AlSiP (P3m1), O on P's site by ML-r2SCAN with HSE06 band edges (remark: further charges may be stable) → transition level above valence band (+1/0) 1.18 eV